Neither calculated nor measured, every value below is a machine-learned model's estimate of what the named method would find. Some random noise has been added.

Surrogate HSE06 | a vacant site bordered by one C and two B in substitutional positions in germanium (remark: all defects neutral) | total cluster binding energy | about 0.34 eV
For a system consisting of Ge (Fd-3m) with one Zn atom in an interstitial position sitting right next to substitutional Te, the surrogate HSE06 binding energy (neutral pair relative to its separate neutral parts, positive if bound) is 0.7 eV.
With exchange and correlation described by surrogate HSE06, the interstitial detachment energy (cost of moving the added interstitial far from the cluster, all species neutral) for an interstitial Fe atom held at a complex of one vacancy and four Te on adjoining lattice sites in Si is about 0.53 eV.
We report the surrogate HSE06 neutral-interstitial binding energy for the Pd interstitial trapped by the vacancy-dopant cluster P4V in germanium as about 3.00 eV.
Here the pair binding energy for a substitutional La atom paired with La occupying one Si site at nearest-neighbour distance in silicon (remark: all defects neutral) is given by surrogate HSE06 as 1.7 eV.
Property: pair dissociation energy (energy needed to split the neutral pair into isolated neutral defects); system: the 1NN complex of the Fe-on-Ge substitution with one W atom in an interstitial position in SiGe; surrogate HSE06 value: 2.1 eV.
The surrogate HSE06 value of the binding energy (energy released when two neutral defects form a neutral pair) for the first-neighbour pair formed by the Ta_i defect and S at a site normally held by Ge in germanium is 2.1 eV.
In this work, the interstitial trapping energy for a single Fe interstitial added to a vacant site bordered by two As in substitutional positions in Ge (remark: all defects neutral) at the surrogate HSE06 level is 3.52 eV.
When the Mn interstitial as a nearest neighbour of a single Sr atom replacing Si in SiGe (F-43m) is treated with surrogate HSE06, the defect binding energy (pair and separate parts all uncharged, positive means bound) is 2.6 eV.
What does surrogate HSE06 give for the defect binding energy (pair and separate parts all uncharged, positive means bound) of a pair of adjacent defects in Ge (Fd-3m) comprising the Ti-on-Ge substitution and Ga on a host lattice site? about 0.29 eV.
When Ag on a host lattice site adjacent to Na on a host lattice site in Si (Fd-3m) is treated with surrogate HSE06, the defect binding energy (pair and separate parts all uncharged, positive means bound) is 1.5 eV.
Entry for the Cl_Si substitutional defect directly beside Sb on the Si sublattice in Si (Fd-3m): surrogate HSE06 pairing energy (isolated neutral defects minus neutral pair, positive if bound) = 1.2 eV.
According to surrogate HSE06, the neutral complex binding energy for an interstitial vanadium atom next to one vanadium atom in an interstitial position in SiGe, ordered as zinc blende (the real alloy is random) equals about 0.8 eV.
Here the neutral-interstitial binding energy for the N_i defect held at a vacancy whose nearest neighbours include four B in Ge (Fd-3m) is given by surrogate HSE06 as 3.93 eV.
The surrogate HSE06 prediction for the pair dissociation energy (energy needed to split the neutral pair into isolated neutral defects) of SiGe containing an interstitial Na atom and a single Y atom replacing Si as nearest neighbours is about 2.2 eV.
For the binding energy for the nearest-neighbour configuration of substitutional Na on the Si site and a substitutional As atom in silicon (remark: all defects neutral), the surrogate HSE06 value is about 2.30 eV.
